Formula; Space group; Method; Hole mass [m0]
Be31NiO32; Fmm2; ML-r2SCAN; 14.7
YSbO3; P2_1/m; ML-r2SCAN; 1.03